Machine-learning estimates, not calculations

the cubic RuAl(110)/hexagonal AlB2(0001) interface was studied in surrogate r2SCAN+rVV10, where its work of interfacial separation equals 4.6 J/m². Within surrogate r2SCAN+rVV10, the hexagonal Tc(0001)/hexagonal ScB2(11-20) interface is found to have a work of interfacial separation of 4.7 J/m². Within surrogate r2SCAN+rVV10, the rhombohedral Ti5Al2C3(0001)/tetragonal Hf2Ge(101) interface is found to have a work of interfacial separation of 3.5 J/m². the tetragonal CuInS2(103)/orthorhombic CaCl2(100) interface was studied in surrogate r2SCAN+rVV10, where its work of interfacial separation equals 0.7 J/m².